We used a machine-learned model to estimate what the named method would give for every value below; these are not calculations or measurements. Some random noise has been added.

Within ML-predicted DFT-HSE06, the binding energy of the complex (neutral pair from neutral constituents, positive = bound) for a vacancy of Sr next to C on Sr's site in tetragonal SrTiO3 (I4/mcm) comes to 2.4 eV.
Method: ML-predicted DFT-HSE06; property: binding energy (positive if they attract) (between neutral defects); structure: Al$_{\mathrm{Si}}$-Sc$_{\mathrm{Si}}$ in zinc-blende Si$_{0.5}$Ge$_{0.5}$ (compositionally ordered alloy); value: 0.3 eV.
The ML-predicted DFT-HSE06 value of the binding energy (positive if they attract) (between neutral defects) for a vacancy of Se next to Mg on W's site in 2H-WSe2 (P63/mmc) is 1.3 eV.
For substitutional Pd on the Ge site paired with substitutional Pd on the Ge site in zinc-blende Si0.5Ge0.5 (F-43m, #216, an ordered alloy), the binding energy (positive if they attract) (between neutral defects) expected from ML-predicted DFT-HSE06 is about 0.45 eV.
We consider the Hf2Si/SiGe(001) interface with P on a host lattice site (remark: an idealized interface), for which the ML-predicted DFT-r2SCAN best-site segregation energy is about -1.5 eV.
When Sn(100) on rock salt-structured NbN(001) with 9.3 atoms of H per square nanometre trapped beneath the film (remark: this method has passed no lab check, and failed one on pairs that react) is treated with ML-predicted r2SCAN+rVV10, the relaxed interfacial work of separation is about 0.6 J m-2.
The entry for a Ca-on-Sc substitution next to interstitial Al (Ca_Sc–Al_i) in C-type scandium sesquioxide records the ML-predicted DFT-HSE06 binding energy (positive if they attract) (between neutral defects) as 5.6 eV.
With the ML-predicted DFT-HSE06 functional, the binding energy (positive if they attract) (between neutral defects) for a vacancy of O next to Sr on Al's site in theta-Al2O3 (C2/m) works out to about 6.0 eV.
For the interfacial work of separation (both surfaces relaxed, impurity retained by the one that binds it more strongly) for the In(101)/Al-terminated 211 MAX-structured Ti2AlN(0001) junction incorporating 7.3 atoms/nm² of N (remark: this method has passed no lab check, and failed one on pairs that react), the ML-predicted r2SCAN+rVV10 value is 0.90 J m-2.
What does ML-predicted DFT-HSE06 give for the E_bind for neutral defects (energy cost of separating the pair) of the C_As–Naᵢ complex in cubic BAs (F-43m, #216)? about 1.82 eV.
For the E_bind (neutral defects, isolated defects minus complex) for the selenium–manganese complex (Se_C–Mn_i) in 4H-SiC, the ML-predicted DFT-HSE06 value is 0.54 eV.
[ML-predicted DFT-HSE06] The defect-pair binding energy (all species neutral, positive for attraction) for an adsorbed Ru atom as a nearest neighbour of a single Fe adatom in single-layer MoSe2 is 1.0 eV.
The ML-predicted r2SCAN+rVV10 data give the work of separation for the Ru(0001)/fluorite-structured CdF2(111) interface with F at 1/2 monolayer coverage (remark: this method failed a lab check: a work of adhesion's change between two substrates) as 1.50 J m-2.
The ML-predicted r2SCAN+rVV10 functional places the interfacial work of separation for the Cr(110)/α-MoB-structured WB(112) interface after the addition of 6.5e14 atoms/cm² of Cr (remark: this method has passed no lab check, and failed one on pairs that react) at 3.61 J m-2.
[ML-predicted DFT-HSE06] The binding energy for neutral defects (positive = bound) for a Se substitutional on O adjacent to an Al substitutional on Ce (SeO–AlCe) in fluorite ceria is 2.57 eV.
ML-predicted DFT-HSE06 | the W monovacancy immediately neighbouring La substituting for W in single-layer WSe2 | defect binding energy (pair and separate parts all uncharged, positive means bound) | 1.1 eV
